None of the values below was calculated or measured; each is a machine-learned estimate of what the named method would yield. Some random noise has been added.

Question: For the molybdenum(110)/β-YF3-structured yttrium fluoride (010) interface after the addition of a sheet density of 4.8e14 C atoms per cm² (remark: not checked against measurements), what is the interfacial work of separation in estimated DFT (r2SCAN)? Answer: 0.1 J/m^2.
According to estimated hybrid DFT (HSE06), the binding energy of the complex (neutral defects, positive = bound) for a complex of a Zn interstitial and a substitutional C impurity in germanium equals 0.5 eV.
For a system consisting of an extra H atom between lattice sites bound to the vacancy-centred C3V cluster in diamond-cubic Ge (Fd-3m), the estimated hybrid DFT (HSE06) incremental binding energy (separate cluster and interstitial minus the combined complex, all neutral) is about 3.5 eV.
The pair binding energy for neutral defects (positive = bound) for a pair made of vanadium at an interstitial site and a substitutional yttrium dopant in diamond cubic elemental silicon (Fd-3m, cubic), according to estimated hybrid DFT (HSE06), is 2.09 eV.
Our estimated hybrid DFT (HSE06) estimate of the E_bind for neutral defects (positive = bound) for a beryllium divacancy in bromellite (beryllium oxide) is 0.53 eV.
Checked the estimated DFT (r2SCAN) dopant segregation energy (best interface site relative to the semiconductor interior, negative if the interface is preferred) for a single Co interstitial where hafnium diboride meets silicon(001) (remark: an idealized interface) and got -2.8 eV.
For Be substituting for Si at the silicon(001) face beneath a layer of Nb3Pt (relaxed from COD 1538015) (remark: an idealized interface), estimated DFT (r2SCAN) gives the segregation energy (energy change on moving the dopant from inside the semiconductor to its most stable interface site) as -1.99 eV.
